At the ML-DFT-r2SCAN level, the Li-Pd-Ga compound LiPdGa₂ (space group Fm3̄m, No. 225) shows a resistivity at 300 K of 10.9 μΩ cm. According to ML-DFT-r2SCAN, MgV₂O₂F₈ (space group C2/m, No. 12) (remark: without LO-TO splitting) has a top optical phonon of 1108 cm⁻¹. According to ML-r²SCAN+rVV10, C:H glass (38 at.% H, 1.997 g/cm3) (remark: a learned potential made the glass) has a Young's modulus of 172 GPa. According to ML-r²SCAN+U, the yttrium aluminum chromium oxide Y₂AlCrO₆ (space group Cm, No. 8) (at 300 kelvin) has an isotopically pure lattice thermal conductivity of 9.0 W/(m K). According to ML-r²SCAN+rVV10, Si-N-Cr glass (29 at.% N and 13 at.% Cr, balance Si, 2.972 g/cm3) (remark: a learned potential made the glass) has a Young's modulus of 208 GPa. At the ML-DFT-r2SCAN level, the (001) surface of Rb2GdLuO4 (space group P2/m) shows an ionization potential of 1.52 eV. According to ML-r²SCAN with HSE06 band edges, a Cr₃B₄ contact to c-BN(001) (remark: this method failed a lab check) has an electron barrier of 3.07 eV. According to ML-DFT-r2SCAN, amorphous Zn65W19Ga16 oxide (remark: a learned potential made the glass) has a static dielectric constant of 12.9. According to ML-DFT-r2SCAN, crystalline W3Mo on amorphous ZrO2 with 4.5 O/nm² between them (remark: a learned potential made the glass) has a unrelaxed work of separation of 3.31 J/m². At the ML-DFT-HSE06 level, Se-Si-Ga glass (25 at.% Si and 14 at.% Ga, balance Se) (remark: a learned potential made the glass) shows an estimated gap without tail states of 2.69 eV. At the ML-HSE06+SOC level, In0.4375Ga0.5625As0.4375Sb0.5625/AlAs0.5625Sb0.4375 on GaSb(001) (remark: this method failed a lab check) shows a hole barrier from the first layer into the second of 0.40 eV. At the ML-HSE06 with spin-orbit coupling where it matters, averaged at 300 K, over all directions level, the cesium potassium indium antimonide CsK₃In₄Sb₁₆ (space group Pnma, No. 62) shows a mean hole mass in HSE06 of 0.43 mₑ. At the ML-r²SCAN with hybrid band edges level, the 4H-SiC/amorphous B₀.₉Ho₀.₁O₀.₉₁N₀.₃₉ interface (remark: a learned potential made the glass; this method failed a lab check; 4f levels left out) shows an electron barrier of 2.79 eV. At the ML model of a dielectric-dependent hybrid+SOC level, β-Al0.75In0.25GaO3/β-Al1.5In0.25Ga0.25O3 on β-Al1.25Ga0.75O3(001) (remark: this method failed a lab check) shows an electron barrier from the first layer into the second of 0.48 eV. At the ML-DFT-r2SCAN level, the Mg-Mn-Ag-Pd compound MgMnAgPd (space group R3̄m, No. 166) shows a plasma frequency of 5.98 eV. According to ML-DFT-HSE06, SrAcBTiO₆ (space group P4/nmm, No. 129) has an energy of formation of -3.18 eV per atom. At the ML-DFT-r2SCAN level, the (011̄) surface of triclinic bichromate of potash (from the bulk band edges) shows an ionization potential of 7.50 eV. According to ML-BEEF-vdW, on RPBE's structures, the (001) surface of Y-Co compound YCo (space group Cmcm, No. 63) has an adsorption energy of O by BEEF-vdW of -2.48 eV. According to ML-DFT-r2SCAN, CsZn₄SbTe₃O₁₆ (space group P1̄, No. 2) has a bulk modulus of 90 GPa. At the ML-DFT-HSE06 level, interstitial O in BaHI₃O₉ (space group P2₁/c, No. 14) (remark: further charges may be stable) shows a transition level above valence band (0/-1) of 2.22 eV. At the ML-DFT-r2SCAN level, the (20-21) surface of La2O2Te (space group P63/mmc) (from the bulk band edges) shows an ionization potential of 4.13 eV. At the ML-r²SCAN+U level, CoGa3Sb2(PO4)6 (space group P63) shows a hole mass of 20.6 m_e. At the ML-r²SCAN+rVV10 with HSE06 band edges level, Fd-3m YNi2(100) on P43212 Y2Ge2O7(001) (remark: this method failed a lab check) shows an electron barrier of 0.66 eV. According to ML-DFT-PBEsol, the Eu-Mn-Rh compound EuMn₇Rh₂₈ (space group P6₃mc, No. 186) has a shear modulus of 117 GPa.